Surrogate-model predictions

Calculations on Sr on C's site next to a vacancy of C in diamond with ML-estimated HSE06 yield a pair binding energy for a Fermi level at mid-gap of 9.91 eV.
Calculations on the Se_O-Ti_Al complex in θ-Al2O3 [C2/m] with ML-HSE06 yield a binding energy, neutral complex from neutral partners of 0.27 eV.
With surrogate HSE06, we obtain for a complex of the N_i defect and one Lu atom in place of a host Al atom at nearest-neighbour separation in wurtzite AlN [P63mc] (remark: shallow levels aren't counted) a -1/-3 level below the conduction band minimum of 0.74 eV.
Calculations on the nearest-neighbour configuration of the K-on-Hf substitution and an extra Mn atom between lattice sites in monoclinic HfO2 with ML-estimated HSE06 (remark: shallow levels aren't counted) yield a -3/-4 ionization level above the VBM of 5.19 eV.